Sn6Bi2Sb5Pd3Ru3 in P-3m1, #164
functional: ML-r2SCAN+rVV10
states at Fermi level: 0.386 per eV per atom